Rough figures, taken from calculations and perturbed at random

## corundum (aluminum(III) oxide), C_O-Va_O pair
approximate HSE06 results
transition level ε(0/−) measured from the VBM: 4.85 eV

## rhombohedral lanthanum aluminium oxide, Mg_Al-Va_Al pair
approximate HSE06 results
remark: the host may rearrange around Mg_Al–v_Al(+2); the host may rearrange around Mg_Al–v_Al(0)
transition level ε(2+/0) measured from the VBM: -0.08 eV

## hexagonal gallium mononitride, Li_Ga-O_N pair
approximate HSE06 results
transition level ε(0/−) measured from the VBM: 0.41 eV

## bixbyite yttrium sesquioxide, Ca_Y-Ge_Y pair
approximate HSE06 results
transition level ε(0/2−) measured from the VBM: 3.39 eV

## rutile tin(IV) oxide (No. 136), C_O
approximate HSE06 results
transition level ε(2+/−) measured from the VBM: 2.64 eV

## zinc-blende InP (F-43m), S on P's site next to a vacancy of P
approximate HSE06 results
remark: at or just beyond a band edge in HSE06
transition level ε(4+/2+) measured from the VBM: 0.3 eV

## orthorhombic HfO₂ (hafnium(IV) oxide) (No. 29), Al_Hf-N_O pair
approximate HSE06 results
remark: Al_Hf–N_O(+4) has rearranged away from the named sites
transition level ε(4+/3+) measured from the VBM: 1.36 eV

## monoclinic zirconium(IV) oxide, Cl_O-Sr_Zr pair
approximate HSE06 results
transition level ε(−/2−) measured from the VBM: 4.98 eV

## hexagonal lanthanum sesquioxide, N_O
approximate HSE06 results
remark: the host may rearrange around N_O(+2)
transition level ε(2+/0) measured from the VBM: 1.94 eV

## MgO (Fm-3m), Ti on Mg's site next to a vacancy of Mg
approximate HSE06 results
transition level ε(−/2−) measured from the VBM: 6.14 eV

## wurtzite aluminium nitride (No. 186), S_N
approximate HSE06 results
transition level ε(+/0) measured from the VBM: 5.11 eV

## zircon-type hafnium(IV) silicate, P_Si-Ti_Hf pair
approximate HSE06 results
remark: P_Si–Ti_Hf(-5) may not be converged
transition level ε(3−/5−) measured from the VBM: 6.96 eV

## zinc-blende gallium monoarsenide (No. 216), Mg_Ga-Va_Ga pair
approximate HSE06 results
remark: Mg_Ga–v_Ga can rearrange into a lower defect
transition level ε(3−/4−) measured from the VBM: 1.39 eV

## cubic ZnTe (zinc telluride) (No. 216), Va_Zn
approximate HSE06 results
transition level ε(0/−) measured from the VBM: 0.34 eV

## α-quartz germanium(IV) oxide, Y_Ge-Va_O pair
approximate HSE06 results
remark: the host may rearrange around Y_Ge–v_O(-1)
transition level ε(+/−) measured from the VBM: 3.8 eV

## HfZrO4 (Pc), Mg on Hf's site next to Ti on Hf's site, an ordered alloy
approximate HSE06 results
transition level ε(0/2−) measured from the VBM: 1 eV

## molybdenite (moly disulfide) (No. 194), Ta_Mo-Va_Mo pair
approximate HSE06 results
transition level ε(−/2−) measured from the VBM: 0.56 eV

## bixbyite In2O3 (Ia-3), C on O's site next to Mg on In's site
approximate HSE06 results
remark: C_O–Mg_In(+3) has rearranged away from the named sites; at or just beyond a band edge in HSE06
transition level ε(3+/0) measured from the VBM: 3.09 eV

## 2H-tungsten(IV) sulfide (No. 194), Cl_S-Mo_W pair
approximate HSE06 results
remark: at or just beyond a band edge in HSE06
transition level ε(0/−) measured from the VBM: 1.24 eV

## α-quartz silicon(IV) oxide (No. 154), Oᵢ-Oᵢ pair
approximate HSE06 results
transition level ε(+/0) measured from the VBM: 0.8 eV

## diamond (carbon), O_C
approximate HSE06 results
transition level ε(−/2−) measured from the VBM: 5.08 eV

## diamond-cubic germanium, Al_Ge-S_Ge pair
approximate HSE06 results
transition level ε(0/−) measured from the VBM: 0.53 eV

## cuprite (red copper oxide), Mg_Cu
approximate HSE06 results
transition level ε(+/0) measured from the VBM: 1.83 eV

## BN (F-43m), Mg on B's site next to a vacancy of B
approximate HSE06 results
remark: Mg_B–v_B(-4) may not be converged; Mg_B–v_B can rearrange into a lower defect
transition level ε(3−/4−) measured from the VBM: 5.36 eV